Neural-network predictions for real and hypothetical materials (not first-principles results):

formula  symmetry  theory  incompressibility [GPa]
TaRhPdPt  Pmmm  ML-r2SCAN  270